These calculated values have been blurred a little, so none is exact.

Using approximate r2SCAN with HSE06 band edges, we find that the hole Schottky barrier for LaPd5 deposited on indium phosphide (001) (remark: this method failed its lab check) is 1.06 eV.
Here the hole Schottky barrier for Nb3Au2 deposited on SiGe(110) (remark: this method failed its lab check) is given by approximate r2SCAN with HSE06 band edges as 0.4 eV.
For an a-Ta0.9Sr0.1O2.35 gate dielectric on silicon (remark: a learned potential made the glass; this method failed its lab check), approximate r2SCAN with hybrid band edges gives the VBO (barrier for holes) as 3.9 eV.
For Zr3In deposited on germanium(001) (remark: this method failed its lab check), the hole Schottky barrier expected from approximate r2SCAN with HSE06 band edges is about 0.25 eV.
Within approximate r2SCAN with HSE06 band edges, the hole Schottky barrier for Zr3Cu deposited on a-SiO2 (remark: a learned potential made the glass; doubtful) comes to about 5.49 eV.
